Rough figures, taken from calculations and perturbed at random

At the approximate HSE06 level, a complex of one Cl atom in place of a host O atom and Al on the Ga sublattice at nearest-neighbour separation in β-Ga2O3 shows an equilibrium binding energy at the host's own trapped hole's level of 0.1 eV.
According to approximate HSE06, the O-on-N substitution and a single O atom replacing N side by side in orthorhombic Si2N2O (remark: the host may rearrange around O_N–O_N(0)) has a complex binding energy with E_F at mid-gap of -0.8 eV.
According to approximate HSE06, Ta substituting for Hf and Y at a site normally held by Hf side by side in polar orthorhombic HfO2 has a binding energy for Ta_Hf(+1) + Y_Hf(0) → Ta_Hf–Y_Hf(+1) of 0.44 eV.
According to approximate HSE06, a single B vacancy adjacent to the N_B substitutional defect in h-BN in P63/mmc (remark: v_B can rearrange into a lower defect) has a neutral complex dissociation energy of 2.46 eV.
At the approximate HSE06 level, a nearest-neighbor pair of a V_O vacancy and a Sc_Zr substitution in monoclinic ZrO2 in P21/c shows a distance of the +2/+1 level below the conduction band of 4.7 eV.
According to approximate HSE06, Al on Ge's site next to a vacancy of O in α-quartz GeO2 in P3121 has a binding energy at E_F = mid-gap of 1.08 eV.
At the approximate HSE06 level, a F atom at an interstitial site beside a B_Si substitution in quartz (SiO2) in P3221 (remark: B_Si–F_i(0) can rearrange into a lower defect; B_Si–F_i can rearrange into a lower defect) shows a thermodynamic charge transition level (0/-1) from the valence band of 4.22 eV.